# Values estimated by a neural network

glassy As8Se66Ge26 by ML-DFT (r2SCAN) (remark: a learned potential made the glass) => static dielectric constant ε_0 8.3
glassy 86ZnO·14SnO2 by ML-DFT (r2SCAN) (remark: a learned potential made the glass) => static dielectric constant ε_0 13.2